Surrogate-model predictions

wurtzite GaN in P63mc, complex of substitutional zirconium on the gallium sublattice and an oxygen atom at an interstitial site by estimated HSE06 => binding energy (positive if they attract) (Fermi level at the valence band's top) 0.22 eV
cubic BAs, Ta_B substitutional defect adjacent to the C-on-B substitution by ML-predicted HSE06 => binding energy evaluated at the valence band's top -0.67 eV
zinc-blende GaAs, Cu on Ga's site next to Ge on Ga's site by ML-HSE06 => binding energy (positive if they attract) (Cu_Ga(-2) + Ge_Ga(+1) → Cu_Ga–Ge_Ga(-1)) 0.58 eV
SiC in P63mc, Mn_Si-V_Si pair [+2], 4H by ML-estimated r2SCAN => rate-limiting migration barrier 5.19 eV